Properties predicted by machine learning for materials that may not exist (not first-principles results)

K2Zr3O6(O2) [#12] by ML-HSE06 (remark: without LO-TO splitting) => maximum zone-center phonon frequency (no LO-TO splitting) 792 1/cm